A fitted model's guesses for real and hypothetical materials (not calculations)

formula	symmetry	system	theory	remark	result
P-3m1 Ge$_{2}$Sb$_{2}$Te$_{5}$(0001)/Fm-3m La(110)	-	-	ML-r2SCAN+rVV10	this method failed a lab check	work of separation 2.1 J/m²
MgPo	Fm-3m	-	ML-PBEsol	-	incompressibility 44 GPa
amorphous Zn$_{24.6}$Si$_{7}$W$_{7.4}$O$_{60.9}$	-	-	ML-r2SCAN with HSE06's shift	a learned potential made the glass; this method failed a lab check	predicted optical band gap E$_{g}$ from the Tauc plot 4.1 eV
K$_{x}$Na$_{1-x}$TaO$_{3}$ (x = 0.5)/Ba$_{x}$Ca$_{1-x}$TiO$_{3}$ (x = 0.5) heterostructure on a (001) Ba$_{0.5}$Pb$_{0.5}$TiO$_{3}$ substrate	-	-	an ML model of a dielectric-dependent hybrid + SOC	this method failed a lab check	ΔE$_{v}$ (first layer relative to the second layer) -0.4 eV
CaY$_{2}$ZnO$_{5}$	#2	(001) surface plane	ML-r2SCAN	-	γ$_{surf}$ 1.0 J/m²
CaWON$_{2}$	#1	$\mathrm{H_{i}}$	ML-HSE06	further charges may be stable	(+/0) CTL above the VBM 1.6 eV
C$_{14}$H$_{24}$Cs$_{2}$O$_{22}$	#2	-	ML-r2SCAN+rVV10	-	hole effective mass 15 m_0
amorphous Zr37Hf37Co26 oxynitride with 22% N	-	-	ML-r2SCAN with HSE06's shift	a learned potential made the glass; this method failed a lab check	predicted optical band gap E$_{g}$ from the Tauc plot 3.5 eV
V$_{2}$Ge$_{4}$O$_{11}$	#2	$\mathrm{v_{O}}^{0}$, O-rich chemical potentials	ML-r2SCAN+U	-	E$_{form}$ 3.5 eV
M′-NdTaO$_{4}$	-	$\mathrm{Ta_{i}}$	ML-HSE06	further charges may be stable; 4f levels left out	(+/0) CTL above the VBM 4.4 eV
TlSbTe2	P63/mmc	-	ML-r2SCAN+rVV10	without LO-TO splitting	highest Γ-point phonon frequency 145 1/cm
Pb$_{2}$Y$_{2}$O$_{7}$	#227	$\mathrm{H_{i}}$, defect formation energy minimized over growth conditions	ML-r2SCAN with HSE06 band edges	further charges may be stable	formation energy ΔE$_{f}$ with the Fermi level at the center of the bandgap 0.1 eV
Au dissolved in Al at 850 K	-	-	ML-r2SCAN	-	GB segregation free energy -0.4 eV
Li$_{2}$CuO$_{2}$	#36	-	ML-HSE06	-	predicted E$_{g}$ 3.5 eV
film of RuAl(110) on TiO2-terminated cubic perovskite-type BaTiO$_{3}$(001)	-	-	ML-r2SCAN+rVV10 with HSE06 band edges	-	Schottky barrier Φ$_{n}$ 0.1 eV
Mg$_{2}$NiIr	#123	-	ML-r2SCAN	-	incompressibility 125 GPa